{"compound": "Sc4As2PSe", "space_group": "P2/m", "method": "ML-r2SCAN meta-GGA", "bulk/shear modulus ratio": 1.44}
{"compound": "BaMg4Al8", "space_group": "I4/mmm", "method": "ML-r2SCAN meta-GGA", "ε′(633 nm)": -21.2}
{"compound": "LiSr2PuO6", "space_group": "P21/c", "method": "ML-r²SCAN+U+rVV10 shifted to the HSE06 gap", "photon energy hν at the 1 per micron onset of direct absorption [eV]": 3.47}
{"compound": "ScCl15", "space_group": "P-4m2, No. 115", "method": "ML-r2SCAN meta-GGA", "cohesive energy per atom [eV per atom]": 2.20}
{"compound": "Ni6ZnAl4Y4S7", "space_group": "Cmc21, No. 36", "method": "ML-r2SCAN meta-GGA", "elastic stiffness constant C13 [GPa]": 69}
{"compound": "Pb2K2Se3", "space_group": "C2/c, No. 15", "system": "point defect V(Se)^{×}", "method": "ML-r²SCAN+rVV10", "net magnetic moment of the vacancy supercell relative to the pristine supercell [Bohr magnetons]": -0.001}
{"compound": "Ru2MnV", "space_group": "Fm-3m, No. 225", "method": "ML-r2SCAN meta-GGA", "L* (CIELAB colour)": 84.1}
{"compound": "TiGaNaCl6", "space_group": "P-31c, No. 163", "method": "ML-r²SCAN+rVV10 shifted to the HSE06 gap", "ideal solar cell efficiency η (thickness L = 0.5 μm, direct absorption) [%]": 21.5}
{"compound": "B2AsP", "space_group": "I-42d, No. 122", "method": "ML-r2SCAN meta-GGA", "maximum thin-film energy harvesting figure of merit [GPa]": 0.34}
{"compound": "CaCsAsS4", "space_group": "Pnma", "method": "ML-r²SCAN+rVV10", "phonon contribution to the Helmholtz free energy (T = 298 K) [meV/atom]": -23}
{"compound": "AuNi5InZn2Sc", "space_group": "F-43m, No. 216", "method": "ML-r2SCAN meta-GGA", "density of states at the Fermi level with spin-orbit coupling [per eV per atom]": 0.564}
{"compound": "Ti2Pd6Mn", "space_group": "C2/m, No. 12", "method": "ML-r2SCAN meta-GGA", "incompressibility K [GPa]": 167}
{"compound": "Bi6Zn3Rb6K4S19", "space_group": "P-1, No. 2", "method": "ML-r²SCAN+rVV10", "electron density-of-states effective mass [mₑ]": 2.42}
{"compound": "MoV2GdF11", "space_group": "P63/mmc, No. 194", "method": "ML-r²SCAN+U", "magnetic moment per atom [Bohr magnetons per atom]": 0.701}
{"compound": "Pt2ZnP", "space_group": "Pmmn", "method": "ML-r2SCAN meta-GGA", "cohesive energy Ec including the spin-orbit interaction [eV per atom]": 4.23}
{"compound": "Sn2CrMn2Ti2O10", "space_group": "R3m, No. 160", "method": "ML-r²SCAN+U+rVV10", "magnetic moment per atom [Bohr magnetons per atom]": 0.001}